{"compound": "Fe3AgF11", "space_group": "Pnma", "method": "ML-r2SCAN+U", "predicted band gap [eV]": 1.2}
{"compound": "Na15AgCu8Sn8", "space_group": "F-43m", "method": "ML-DFT-r2SCAN", "predicted band gap [eV]": 0.0}